Estimated by a model fitted to DFT

{"formula": "PtSb(10-11) [P6₃/mmc] grown on ZrN(100) [Fm-3m]", "xc": "ML-estimated r2SCAN+rVV10", "work of separation [J/m²]": 2.23}
{"formula": "Pm-3m LaSn3(100) on Fm-3m CaSe(100)", "xc": "ML-estimated r2SCAN+rVV10", "remark": "this method failed a lab check: work of separation", "work of separation [J/m²]": 0.65}
{"formula": "V₃Si(110) [Pm-3n] grown on C(111) [Fd-3m]", "xc": "ML-estimated r2SCAN+rVV10", "remark": "this method failed a lab check: work of separation", "work of separation [J/m²]": 6.11}
{"formula": "Sn₂S₃(001) [Pnma] grown on RbLaS₂(0001) [R-3m]", "xc": "ML-estimated r2SCAN+rVV10", "work of separation [J/m²]": 0.25}
{"formula": "Ti₃InN(111) [Pm-3m] grown on RuP₂(001) [Pnnm]", "xc": "ML-estimated r2SCAN+rVV10", "remark": "this method failed a lab check: work of separation", "work of separation [J/m²]": 4.12}
{"formula": "YF₃(010) [Pnma] grown on CsH(100) [Fm-3m]", "xc": "ML-estimated r2SCAN+rVV10", "work of separation [J/m²]": 0.28}
{"formula": "Pnnm In4Se3(010) on Pm-3m KTaO3(100)", "xc": "ML-estimated r2SCAN+rVV10", "work of separation [J/m²]": 0.31}
{"formula": "Be(10-11) [P6₃/mmc] grown on BaMgF₄(010) [Cmc2₁]", "xc": "ML-estimated r2SCAN+rVV10", "remark": "this method failed a lab check: work of separation", "work of separation [J/m²]": 0.58}
{"formula": "Cmcm NbB(010) on P4/mmm NbIr(110)", "xc": "ML-estimated r2SCAN+rVV10", "work of separation [J/m²]": 5.11}
{"formula": "Fm-3m Fe3Al(110) on Cmcm ZrSi2(021)", "xc": "ML-estimated r2SCAN+rVV10", "work of separation [J/m²]": 3.18}
{"formula": "Rh(111)/LaGaO₃(010)", "xc": "ML-estimated r2SCAN+rVV10", "remark": "this method failed a lab check: a work of adhesion's change between two substrates", "work of separation [J/m²]": 2.1}
{"formula": "I4/mmm TiAl3(001) on Fm-3m ErAs(100)", "xc": "ML-estimated r2SCAN+rVV10", "work of separation [J/m²]": 1.86}
{"formula": "Co(110) [Fm-3m] grown on PdGa(110) [P2₁3]", "xc": "ML-estimated r2SCAN+rVV10", "work of separation [J/m²]": 3.61}
{"formula": "TbHg(110) [Pm-3m] grown on BaCO₃(001) [Pnma]", "xc": "ML-estimated r2SCAN+rVV10", "remark": "this method failed a lab check: work of separation", "work of separation [J/m²]": 1.03}
{"formula": "P63/mmc Tm(10-10) on I41/amd TiO2(101)", "xc": "ML-estimated r2SCAN+rVV10", "remark": "this method failed a lab check: work of separation", "work of separation [J/m²]": 3.07}
{"formula": "InPO₄(011) [Cmcm] grown on Ta₃N₅(110) [Cmcm]", "xc": "ML-estimated r2SCAN+rVV10", "work of separation [J/m²]": 1.36}